Approximate values from a learned model

Task: estimate the ML-r2SCAN+U shifted to the HSE06 gap result for Sr2TeO4 (space group P21/c).
Answer: refractive index along the c axis at 589 nm 1.96

Task: estimate the ML-r2SCAN+U shifted to the HSE06 gap result for Ba3MnHf2O9 (space group P63mc).
Answer: refractive index along the c axis at 589 nm 2.18

Task: estimate the ML-r2SCAN+rVV10 shifted to the HSE06 gap result for CuLa3GeTe7 (space group P63mc).
Answer: refractive index along the c axis at 589 nm 3.87

Q: What does ML-r2SCAN+rVV10 shifted to the HSE06 gap give for FrCl2 (space group I4/mmm)?
A: The refractive index along the c axis at 589 nm is 2.71.

Task: estimate the ML-r2SCAN shifted to the HSE06 gap + spin-orbit coupling result for Pb11O8F6 (space group C2221).
Answer: refractive index along the c axis at 589 nm 2.32

Task: estimate the ML-r2SCAN+rVV10 shifted to the HSE06 gap result for Ca2Rb2K6Cl9F3 (space group R3m).
Answer: refractive index along the c axis at 589 nm 1.55

Q: What does ML-r2SCAN+rVV10 shifted to the HSE06 gap give for KAl2CdAgTe5 (space group I-4)?
A: The refractive index along the c axis at 589 nm is 2.84.

Q: What does ML-r2SCAN shifted to the HSE06 gap give for LiSrVO4 (space group Cmcm)?
A: The refractive index along the c axis at 589 nm is 1.95.

Task: estimate the ML-r2SCAN shifted to the HSE06 gap + spin-orbit coupling result for Pb3BaCl4F4 (space group P4mm).
Answer: refractive index along the c axis at 589 nm 2.00

Q: What does ML-r2SCAN shifted to the HSE06 gap + spin-orbit coupling give for Ir3Se4S2F3 (space group R3m)?
A: The refractive index along the c axis at 589 nm is 2.86.

Q: What does ML-r2SCAN+rVV10 shifted to the HSE06 gap give for ThP2S6F2 (space group P-3)?
A: The refractive index along the c axis at 589 nm is 2.07.

Task: estimate the ML-r2SCAN+rVV10 shifted to the HSE06 gap result for Fr2SeO3 (space group P-3m1).
Answer: refractive index along the c axis at 589 nm 1.72

Task: estimate the ML-r2SCAN+rVV10 shifted to the HSE06 gap result for CaMg5Sb4 (space group P-3m1).
Answer: refractive index along the c axis at 589 nm 4.09

Q: What does ML-r2SCAN+rVV10 shifted to the HSE06 gap give for K3BrCl2 (space group Immm)?
A: The refractive index along the c axis at 589 nm is 1.59.

Task: estimate the ML-r2SCAN shifted to the HSE06 gap result for Ba3Se2O9 (space group R-3c).
Answer: refractive index along the c axis at 589 nm 1.86

Task: estimate the ML-r2SCAN shifted to the HSE06 gap result for Sc2GeO5 (space group I41/amd).
Answer: refractive index along the c axis at 589 nm 1.91

Q: What does ML-r2SCAN+rVV10 shifted to the HSE06 gap give for LiPuLaS4 (space group Imma)?
A: The refractive index along the c axis at 589 nm is 2.55.

Task: estimate the ML-r2SCAN+rVV10 shifted to the HSE06 gap result for Ag2RbPSe4 (space group I222).
Answer: refractive index along the c axis at 589 nm 2.62

Q: What does ML-r2SCAN+rVV10 shifted to the HSE06 gap give for AgGaS4 (space group P4/nbm)?
A: The refractive index along the c axis at 589 nm is 2.69.

Q: What does ML-r2SCAN+U+rVV10 shifted to the HSE06 gap give for MoCs2Br5Cl (space group Fmm2)?
A: The refractive index along the c axis at 589 nm is 2.11.

Q: What does ML-r2SCAN+rVV10 shifted to the HSE06 gap give for Ag2CaGeS4 (space group Pmn21)?
A: The refractive index along the c axis at 589 nm is 2.51.

Q: What does ML-r2SCAN shifted to the HSE06 gap give for Ni2Ce6TeS12 (space group P1)?
A: The refractive index along the c axis at 589 nm is 3.09.

Task: estimate the ML-r2SCAN+rVV10 shifted to the HSE06 gap result for Bi2ScLi2Rb3Sb2Se10 (space group C2/m).
Answer: refractive index along the c axis at 589 nm 3.38

Q: What does ML-r2SCAN+U shifted to the HSE06 gap give for Cr2BaO4 (space group Pmmn)?
A: The refractive index along the c axis at 589 nm is 2.09.

Q: What does ML-r2SCAN+rVV10 shifted to the HSE06 gap give for InTl3Na2CsBr9 (space group I4mm)?
A: The refractive index along the c axis at 589 nm is 1.99.

Task: estimate the ML-r2SCAN shifted to the HSE06 gap result for Li4BRh3O8 (space group R-3m).
Answer: refractive index along the c axis at 589 nm 2.17

Q: What does ML-r2SCAN+rVV10 shifted to the HSE06 gap give for Tc7CaRb7K13Cl50 (space group P-31c)?
A: The refractive index along the c axis at 589 nm is 1.79.

Q: What does ML-r2SCAN+rVV10 shifted to the HSE06 gap give for P6H8BrNO (space group P21/c)?
A: The refractive index along the c axis at 589 nm is 2.10.

Q: What does ML-r2SCAN shifted to the HSE06 gap give for SrFr4Br2F8 (space group R3c)?
A: The refractive index along the c axis at 589 nm is 1.65.

Q: What does ML-r2SCAN shifted to the HSE06 gap give for Ti6ThCeO16 (space group P21/m)?
A: The refractive index along the c axis at 589 nm is 2.36.

Task: estimate the ML-r2SCAN+U shifted to the HSE06 gap result for MnCa3O4 (space group I-42m).
Answer: refractive index along the c axis at 589 nm 1.82

Task: estimate the ML-r2SCAN+U shifted to the HSE06 gap result for PaGeSb2O8 (space group Cmm2).
Answer: refractive index along the c axis at 589 nm 2.28